These calculated values have been blurred a little, so none is exact.

System: the IrO2(110)/1L-GaS contact (remark: this method failed a lab check: a barrier's change between two contacts, against spectra); functional: approximate r2SCAN+rVV10 with HSE06 band edges; hole barrier: 1.7 eV.
This section concerns Ga in place of Ge or Si at the interface of Si0.5Ge0.5 on Si(001) (1.69×10¹⁴ per cm²) (remark: the alloy is an ordered stand-in), whose energy relative to the main interface site (in place of Ge, in the second atomic layer of Si0.5Ge0.5) in approximate r²SCAN is 0.1 eV.
Going by approximate HSE06, the migration barrier (along [0 0 1]) for aluminum diffusing interstitially in hafnium oxide (#29, polar orthorhombic, charge state +1) should be about 2.31 eV.
Q: What is the approximate r²SCAN transition level above valence band (0/-2) for the (Sc_{Hf} + Y_{Hf}) complex in monoclinic hafnium oxide? A: 0.47 eV.
